At the ML-r2SCAN level, Cu₂Fe₂O₅ [No. 33] shows a magnetic moment per atom of 0.00 μB per atom.
At the ML-r2SCAN level, LaOS [No. 62] shows a cohesive energy per atom of 6.1 eV per atom.
According to ML-r2SCAN+rVV10, YZrSb₂ [No. 166] has a formation energy with SOC of -1.1 eV per atom.
At the ML-r2SCAN level, La₈Co₂Ag₃ [No. 12] shows a magnitude of the spin polarisation P at the Fermi energy of 3 %.
According to ML-r2SCAN, ZrCu3Ge2 [C2/m] has a calculated density of 8.0 g cm⁻³.
At the ML-r2SCAN level, Mg₃SiC [No. 123] shows a lightness in the CIE L*a*b* color space of 70.
According to ML-r2SCAN, Ca₆La₂CoAu₂ [No. 160] has an imaginary dielectric function ε2 (interband only) at 0.75 eV of 47.
According to ML-r2SCAN, the (221) surface plane of TaMo₄C [No. 123] has a directionally averaged tensile surface stress of 2.8 N/m.